Estimated by a model fitted to DFT

[ML-estimated HSE06] wurtzite ZnO [P63mc], complex of a La atom occupying a Zn site and Sn at a Zn site: energy released by the reaction La_Zn(+1) + Sn_Zn(+2) → La_Zn–Sn_Zn(+3) = -0.81 eV
[ML-predicted HSE06] o-HfO2 [Pca21], 1NN complex of Ta at a site normally held by Hf with one Co atom in an interstitial position (remark: shallow levels aren't counted): transition level for -5/-6 relative to the VBM = 5.93 eV
[ML-estimated HSE06] Hf0.5Zr0.5O2 in hafnia's polar orthorhombic form, with Hf and Zr in alternate (001) planes, complex of C on the Hf site and an extra, interstitial Co atom (remark: shallow levels aren't counted): +2/+1 thermodynamic level (from VBM) = 2.72 eV
[ML-predicted r2SCAN] In0.5Ga0.5As, with In and Ga in alternate (001) planes (the real alloy is mostly random), W(i) in charge state 0: migration barrier = 0.81 eV
[estimated HSE06] wurtzite GaN, substitutional K on the Ga sublattice diffusing with a Ga vacancy in charge state -5: migration barrier = 2.51 eV
[ML-estimated HSE06] hexagonal BN, one Ge atom in place of a host B atom and B on the N sublattice on neighbouring sites: equilibrium binding energy at the valence band's top = 0.79 eV
[ML-predicted HSE06] GaSb [F-43m], +2 state of Ti on interstitial sites, zinc-blende: long-range migration barrier = 1.28 eV
[ML-estimated HSE06] cubic Y2O3 [Ia-3], nearest-neighbour configuration of P on the O sublattice and one C atom in place of a host O atom: binding energy (positive if they attract) (between neutral defects) = 2.9 eV
[estimated r2SCAN] MoS2, diffusing Ag interstitials carrying total charge +2, bulk 2H: migration barrier = 0.65 eV
[estimated HSE06] cubic aluminum arsenide, vanadium at an interstitial site complexed with Na at an interstitial site: pairing energy (positive = bound) for (Na_i-vanadium_i) (q = 0) formed from Na_i (q = +1) + vanadium_i (q = 0) + e⁻ = 0.39 eV
[surrogate HSE06] θ-Al2O3, Nb on Al's site next to interstitial Li (remark: shallow levels aren't counted): +3/+2 level, VBM-referenced = 2.71 eV
[ML-estimated HSE06] zinc-blende GaP [F-43m], Cd_Ga substitution next to W on the Ga site: complex binding energy with E_F at the valence band's top = 0.71 eV
[ML-estimated HSE06] zircon, ZrSiO4, nearest-neighbor pair of a S_O substitution and a N atom occupying an O site (remark: shallow levels aren't counted): transition level above valence band (+2/+1) = 1.85 eV
[estimated HSE06] silicon, Se atom occupying a Si site paired with a Na atom at an interstitial site: charge-neutral pair binding energy = 0.57 eV
[ML-predicted HSE06] hexagonal La2O3 [P-3m1], Ba-on-La substitution directly beside substitutional Ge on the La site (remark: shallow levels aren't counted): position of the +1/0 level above the VBM = 0.8 eV
[ML-predicted HSE06] zinc-blende GaAs [F-43m], complex of oxygen at an arsenic site and a fluorine interstitial: binding energy (positive if they attract) (O_As(+1) + F_i(-1) → O_As–F_i(0)) = 1.33 eV
[surrogate HSE06] wurtzite AlN, B_Al-W_Al complex: defect-pair binding energy for B_Al(0) + W_Al(+1) → B_Al–W_Al(+1) = 0.31 eV
[ML-HSE06] low quartz (SiO2), Li atom occupying a Si site next to a S_O substitution (remark: shallow levels aren't counted): transition level above valence band (+2/+1) = 2.67 eV
[ML-HSE06] zinc-blende ZnTe, complex of substitutional Cl on the Te sublattice and interstitial H: binding energy for Cl_Te(+1) + H_i(+1) → Cl_Te–H_i(+2) = 0.21 eV
[estimated HSE06] rutile TiO2, interstitial Ni atom paired with Ga at a site normally held by Ti at nearest-neighbour distance (remark: shallow levels aren't counted): ε(+3/+2) − E_V = 0.25 eV
[ML-predicted HSE06] 4H-SiC, complex of Co in place of one C atom and interstitial H (remark: shallow levels aren't counted): 0/-2 thermodynamic level (from VBM) = 2.65 eV
[ML-estimated HSE06] bixbyite In2O3, Fe atom occupying an In site next to a H_i interstitial: complex binding energy for total charge +2 = -0.18 eV
[ML-HSE06] alpha-SnO [P4/nmm], vacancy on the O sublattice next to interstitial Co: pair binding energy (v_O(0) + Co_i(+1) → v_O–Co_i(+1)) = 0.67 eV
[estimated HSE06] B1 MgO, As_Mg substitution paired with a manganese atom occupying a magnesium site (remark: shallow levels aren't counted): transition level above valence band (-1/-2) = 5.74 eV